Approximate values from a learned model for real and hypothetical materials.

We ran ML-DFT (r2SCAN) on DyF4Ho3O4 (P-1) and found that its electronic permittivity is 3.29.
When Cl4I2NpRb2 (C2/m) is calculated with ML-r2SCAN and r2SCAN+rVV10, the electronic permittivity is 3.15.